Machine-learning estimates, not calculations

Crystal; Case; Method; Remark; Result
crystalline InGaZnO4, with Ga and Zn ordered in rows; substitutional Nb on the Zn site as a nearest neighbour of the Ga_Zn substitutional defect; ML-predicted HSE06; -; stabilization energy of the pair in Ga_Zn(+1) + Nb_Zn(+1) → Ga_Zn–Nb_Zn(+2) -0.29 eV
2H-AlN; sodium in place of one aluminum atom next to phosphorus substituting for nitrogen; ML-predicted HSE06; shallow levels aren't counted; location of ε(+2/0) above the valence band edge 1.63 eV